{"compound": "Zr0.82Hf0.18Ox glass", "method": "ML-r2SCAN+rVV10", "remark": "a learned potential made the glass", "mass density [g/cc]": 6.25}